# Neural-network predictions for real and hypothetical materials (not simulated directly)

With ML-r²SCAN, we obtain for a neutral O monovacancy (V_O) in cesium tungstate [Pnma] (O-rich) a defect formation energy of 5.08 eV.